Estimated by a model fitted to DFT

When Ag<sub>2</sub>SiO<sub>3</sub>(011) (P2<sub>1</sub>2<sub>1</sub>2<sub>1</sub>) on a Sr<sub>2</sub>NI(10-14) (R-3m) substrate is calculated with surrogate r2SCAN+rVV10, the work of separation is 1.4 J/m².
When Mo<sub>2</sub>C(111) (Pbcn) on a TiSi<sub>2</sub>(010) (Cmcm) substrate is calculated with surrogate r2SCAN+rVV10, the work of separation is 4.3 J/m².
When Rh<sub>2</sub>P(100) (Fm-3m) on a CuSbS<sub>2</sub>(001) (Pnma) substrate is calculated with surrogate r2SCAN+rVV10 (remark: this method failed a lab check: work of separation), the work of separation is 3 J/m².
We ran surrogate r2SCAN+rVV10 on BaTiO<sub>3</sub>(100) (P4mm) on a CdZnTe<sub>2</sub>(001) (P-4m2) [zincblende (100)] substrate and found that its work of separation is 0.7 J/m².